Properties predicted by machine learning for known or invented materials (not simulated directly)

When Sr2RuGeN (space group P4/mmm) is calculated with ML-DFT (r2SCAN), the Re ε$_{r}$ at 633 nm wavelength is -6.7.

We ran ML-r²SCAN+rVV10 on Sc4Sb3Se (space group Cmmm) and found that its product of resistivity and electron mean free path along the least favourable axis is 27.4 ×10⁻¹⁶ Ω m².

When Mn on Zn's site in Zn2TeSe (space group Cm) is calculated with ML-hybrid DFT (HSE06) (remark: further charges may be stable), the transition level ε(0/−1) measured down from the CBM is 0.01 eV.

When GeS$_{8}$TaY$_{5}$Zr (space group P1) is calculated with ML-DFT (r2SCAN), the elastic stiffness constant C$_{12}$ is 48 GPa.